# Learned estimates of DFT results for possibly hypothetical materials (not first-principles results)

ML-r2SCAN gives the nickel–silicon anti-site defect pair in Mg3Ni2Si4 [C2/m] (charge: 0) an energy to exchange two nearby atoms of 0.95 eV.

ML-r2SCAN gives Ni and Ce on each other's sites in CeNi3 [P63/mmc] (charge: 0) an energy to exchange two nearby atoms of 3.74 eV.